Estimated by a model fitted to DFT

formula  space group  system  theory  result
zinc-blende SiC  -  first-neighbour pair formed by an interstitial Fe atom and S on the C sublattice  surrogate HSE06  binding energy (positive if they attract) (S_C(+2) + Fe_i(0) + e⁻ → S_C–Fe_i(+1)) 0.06 eV
diamond cubic Si  Fd-3m  Be on Si's site next to Pt on Si's site  ML-predicted HSE06  defect-pair binding energy for Be_Si(-2) + Pt_Si(0) → Be_Si–Pt_Si(-2) 0.56 eV
polar orthorhombic HfO2  -  nearest-neighbour configuration of Mn substituting for Hf and Sr at a site normally held by Hf  ML-HSE06  binding energy (positive if they attract) (between neutral defects) 0.89 eV
β-Ga2O3  -  Na_Ga substitutional defect immediately neighbouring the Mg_Ga substitutional defect  estimated HSE06  binding energy, neutral complex from neutral partners 0.81 eV
θ-Al2O3  -  O on Al's site next to Zn on Al's site  surrogate HSE06  binding energy (positive if they attract) (O_Al(+1) + Zn_Al(0) → O_Al–Zn_Al(+1)) 0.94 eV
α-GaN  -  pair made of a tungsten dopant on a gallium site and vanadium at an interstitial site  surrogate HSE06  association energy (W_Ga⁺ + vanadiumᵢ⁺ ⇌ (W_Ga-vanadiumᵢ)²⁺, positive means attraction) 0.44 eV
diamond (C)  -  first-neighbour pair formed by one Sn atom in place of a host C atom and an interstitial Cr atom  ML-HSE06  binding energy of the pair in charge state -1 1.52 eV
monoclinic ZrO2  -  C_O-W_Zr complex  ML-predicted HSE06  Fermi-level-dependent binding energy at the host's own trapped hole's level -1.92 eV
α-quartz SiO2  -  Sc_Si-Na_i pair  ML-HSE06  reaction energy gain for Sc_Si(0) + Na_i(+1) → Sc_Si–Na_i(+1) 0.59 eV
SiGe, ordered as zinc blende (the real alloy is random)  -  Na at an interstitial site directly beside Sb occupying one Si site  ML-estimated HSE06  binding energy with pair and constituents neutral 0.1 eV
rutile SnO2  -  potassium at a tin site beside a beryllium atom occupying a tin site  ML-estimated HSE06  binding energy (positive if they attract) (Be_Sn(-1) + K_Sn(-2) → Be_Sn–K_Sn(-3)) 1.35 eV
zinc-blende ZnSe  -  Ag occupying one Zn site adjacent to S on the Se sublattice  estimated HSE06  binding energy (Fermi level at mid-gap) 0.18 eV